GeO2 (space group R-3m), N on O's site
functional: ML-r²SCAN+rVV10 with HSE06 band edges
remark: further charges may be stable
transition level ε(0/-1) measured down from the CBM: 1.84 eV

YLaSe3 (space group P21/m, monoclinic)
functional: ML-r²SCAN shifted to the HSE06 gap + SOC
E_onset (direct absorption, α = 1/μm): 1.85 eV